These calculated values have been blurred a little, so none is exact

Lithium diffusing interstitially in indium oxide [Ia3̄, No. 206] (bixbyite, q=+1) was studied in approximate HSE06, where its 3D migration barrier equals 0.93 eV.
A vacancy of O next to a vacancy of Si in α-quartz SiO2 [P3221] was studied in approximate HSE06, where its charge-state transition level (0/−1) referenced to the VBM equals 3.66 eV.
A v_{Si} center in 4H-silicon carbide was studied in approximate HSE06 (remark: v_Si(-4) may not be converged; v_Si can rearrange into a lower defect), where its charge-state transition level (−3/−4) referenced to the VBM equals 3.74 eV.
Within approximate HSE06, a Cl_{O}-Zr_{Al} pair in alpha-alumina [R3̄c, No. 167] is found to have an E_bind (positive if bound) for Cl_{O}⁺¹ + Zr_{Al}⁺¹ ⇌ (Cl_{O}-Zr_{Al})⁺² of -0.5 eV.
Within approximate HSE06, a vacancy of La next to interstitial H in rhombohedral LaAlO3 [R-3c] (remark: the host may rearrange around v_La–H_i(0)) is found to have an E_bind (positive if bound) for v_{La}⁻¹ + Hᵢ⁺¹ ⇌ (v_{La}-Hᵢ)⁰ of 1.79 eV.
A Ca_{Ga}-Li_{Ga} pair in wurtzite gallium nitride [P6₃mc, No. 186] was studied in approximate HSE06, where its E_bind (positive if bound) for Ca_{Ga}⁻¹ + Li_{Ga}⁻² ⇌ (Ca_{Ga}-Li_{Ga})⁻³ equals -1.22 eV.
Within approximate HSE06, an Oᵢ center in monoclinic hafnium oxide is found to have a charge-state transition level (+2/+1) referenced to the VBM of 0.49 eV.
Within approximate HSE06, a Sc_{Hf}-Sr_{Hf} pair in HZO [Pc, No. 7] (alloy with ordered site occupancy) (remark: the host may rearrange around Sc_Hf–Sr_Hf(+1); the host may rearrange around Sr_Hf(+1)) is found to have an E_bind (positive if bound) for Sc_{Hf}⁰ + Sr_{Hf}⁺¹ ⇌ (Sc_{Hf}-Sr_{Hf})⁺¹ of 0.2 eV.
Within approximate r2SCAN, oxygen diffusing interstitially in titanium disilicide [Fddd, No. 70] (C54) is found to have a migration barrier E_m in the [1 0 0] direction of 0.76 eV.
Within approximate HSE06, a C_{N}-Hᵢ pair in h-boron nitride [P6₃/mmc, No. 194] (remark: C_N–H_i(-2) is lower with its parts further apart) is found to have a charge-state transition level (0/−2) referenced to the VBM of 4.97 eV.
A Li_{Ga}-N_{O} pair in beta-gallium oxide was studied in approximate HSE06, where its charge-state transition level (0/−2) referenced to the VBM equals 2.13 eV.
A Ge_{Al}-Hf_{Al} pair in wurtzite aluminum nitride was studied in approximate HSE06, where its E_bind (positive if bound) for Ge_{Al}⁺¹ + Hf_{Al}⁺¹ ⇌ (Ge_{Al}-Hf_{Al})⁺² equals -0.67 eV.